To the reader: each result here is what a machine-learned model estimates the named functional would give, not a calculation or measurement. Some random noise has been added.

The dopant segregation energy (best interface site relative to the semiconductor interior, negative if the interface is preferred) for substitutional Sn at the interface that Ge(110) forms with Mo3Ge (remark: an idealized interface), according to estimated r2SCAN, is -0.5 eV.
The short answer is that the estimated r2SCAN energy of segregation (dopant at the optimal interface site minus dopant in the semiconductor) for the Ti_i defect located at the Si(111)/Ir2Si boundary (remark: an idealized interface) is -2.8 eV.
In this work, the interface segregation energy for the Ru_i defect at an interface site in the Sr5Si3 (relaxed from COD 8101453)/SiGe(001) stack (remark: an idealized interface) at the estimated r2SCAN level is -1.45 eV.
With estimated r2SCAN, the dopant segregation energy (positive if the dopant prefers the semiconductor interior to every interface site) for a single Fe interstitial at the ScNi2Ga/Si(111) interface (remark: an idealized interface) is -2.6 eV.
The estimated r2SCAN functional places the segregation energy (final minus initial energy as the dopant leaves the semiconductor interior for the best interface site) for substitutional C where CuGa2 meets Ge(110) (remark: an idealized interface) at -0.27 eV.
The estimated r2SCAN functional places the segregation energy for Na at an interstitial site at the buried interface of NiSb-covered Si(001) (remark: an idealized interface) at -2.1 eV.
For a single Sb atom replacing Si at the interface that Si(001) forms with amorphous Ta0.6Si0.4O2.3 (remark: an idealized interface; a learned potential made the glass), the estimated r2SCAN bulk-to-interface transfer energy (dopant energy at the best interface site minus that in the semiconductor) is -0.8 eV.
The table lists the estimated r2SCAN interfacial dopant segregation energy for interstitial Ag at an interface site in the Fe3Si/Si(111) stack (remark: an idealized interface) as -1.9 eV.
The best-site segregation energy that estimated r2SCAN assigns to interstitial Ta at the junction of Cr and Ge(111) (remark: an idealized interface) is -2.3 eV.
We report the estimated r2SCAN dopant segregation energy for interstitial Nb sitting between the Ni3Sb film and the Si(111) surface (remark: an idealized interface) as about -1.8 eV.
